Formula, Symmetry, System, Method, Remark, Result
non-crystalline (SiO2)0.678(Y2O3)0.123(TiO2)0.152(Al2O3)0.047, -, -, ML-r2SCAN+rVV10, a learned potential made the glass, dens. 3.19 g/cm^3
Cs2CdPH, P21/m, -, ML-r2SCAN+rVV10, -, hole eff. mass 2.23 m0
Fm-3m Au(100) on P63/mmc MnBi(10-10), -, -, ML-r2SCAN+rVV10, this method failed a lab check, work of separation (WoS) 1.73 J/m²
ML SnSe on a Mo (111) electrode, -, -, ML-r2SCAN+rVV10 with HSE06 band edges, this method failed a lab check, ΦBn 0.62 eV
ScSb, F-43m, -, ML-r2SCAN+rVV10, -, mean linear CTE at 300 K 2.9 ppm/°C
LaCuO3 (11-20)/In (101), -, -, ML-r2SCAN+rVV10, this method failed a lab check, work of separation (WoS) 2.55 J/m²
film of Hf (0001) on Ta2Si (112), -, -, ML-r2SCAN+rVV10, this method failed a lab check, interfacial cleavage energy 4.14 J/m²
Al0.375Ga0.625As0.5625Sb0.4375/GaAs interface (substrate: GaAs0.625P0.375(001)), -, -, ML-HSE06 with spin–orbit coupling, this method failed a lab check, valence band offset ΔEv (positive if lower in GaAs) 0.47 eV
Mn4Si7Tc4Zr7, #14, -, ML-r2SCAN, -, bulk modulus B0 157 GPa
β-Al0.75In0.5Ga0.75O3/β-Ga1.5Al0.5O3 interface (substrate: β-Al0.75Ga1.25O3(001)), -, -, an ML model of a dielectric-dependent hybrid with spin–orbit coupling, this method failed a lab check, conduction band offset ΔEc (positive if lower in β-Al0.75In0.5Ga0.75O3) 0.44 eV
In15PdSe16Te8, #1, -, ML-r2SCAN+rVV10, -, shear modulus 10.1 GPa
Ba7CuNb16O48, #21, "neutral V_O, under oxygen-rich conditions", ML-r2SCAN, -, energy of formation 2.73 eV
glassy C0.81B0.16W0.03, -, -, ML-r2SCAN, a learned potential made the glass; the modulus is about 15% above a fully relaxed glass's, Young's modulus 226 GPa
BaBiHgSe3, #146, -, ML-HSE06, -, predicted band-gap energy 1.20 eV
Pd3Sn2Te2 in bilayer form, -, -, ML-r2SCAN+rVV10, this method failed a lab check, reversible work of separation per unit interface area 0.569 J/m²
C11H12O5S, #12, -, ML-r2SCAN+rVV10, -, predicted band-gap energy 3.32 eV